# Estimates from a network trained on simulations for materials that may not exist (not first-principles results)

[ML-DFT-r2SCAN] a-Si0.69Y0.15Al0.16O1.845 (remark: a learned potential made the glass): static dielectric constant = 6.04
[ML-r2SCAN+rVV10 with HSE06 band edges] face-centered cubic Pd (110)/corundum-type Mg4Nb2O9 (0001) (remark: this method failed a lab check): n-type SBH = 2.17 eV
[ML-DFT-r2SCAN] HfCu2Se2S (C2/m, no. 12): CBM effective mass = 0.79 m₀
[ML-DFT-r2SCAN] CrY3O6 (Cmc21, no. 36): average linear thermal expansion coefficient at 300 K = 8.3 10⁻⁶/K